Estimates, from a fitted model

For each compound: ML-estimated Poisson's ratio σ; ML-estimated Debye temperature [K]; ML-estimated atomic volume [Å³]
Ag2 Ba3 Ga1 K4 P5 is 0.26 229 29
Sc2Ta3O2N3 is 0.26 462 11.5
In1 Zr1 is 0.27 309 22
Cr0.6B2Mo0.4 (P6/mmm) is 0.22 832 8.1
Cr0.3Sc0.7C5SO7 is 0.34 318 16.9
Hf3Ti2 is 0.31 250 21
C3 Ca3 Co1 Sb3 is 0.28 271 21
Ni0.4Co0.6 is 0.30 456 11.0